# ML estimates for real and hypothetical materials (not simulated directly)

K₄US₅ in No. 87 by ML-DFT (r2SCAN) => compression modulus 26 GPa